Estimates, from a fitted model

Columns: ML-estimated thermal conductivity λ [W/(m K)]; ML-estimated formation enthalpy [eV/atom]
Ag3 Te4 V1 is 0.8 -0.17
C1 O3 Sn1 is 3.5 -1.48
Ho3 S6 Yb1 is 1.6 -2.33
Ag3 Ge1 P7 is 1.6 -0.09
Hf3Mg2Sn3GeO16 is 3.1 -2.82
MgFSnSbS3 is 1.0 -1.18
Ni1 O3 P1 is 6.5 -1.98
Rb2Ag(H2As2O7)2·2H2O is 1.4 -1.32
FeLuSb is 4.8 -0.62
Cd1 P1 Te3 is 0.9 -0.19
Ho1.98Ni0.02S3 is 1.7 -2.33
Ge1 P1 Se3 is 2.1 -0.25
Ca4.83Nd0.17P3O12F is 2.0 -3.36
Cu1 F6 Ga1 Na1 is 2.8 -2.62
Cu0.68Ag0.255Au0.045InTe2 is 1.6 -0.31
Co1 Hf1 Tl1 (F-43m, no. 216) is 5.6 -0.22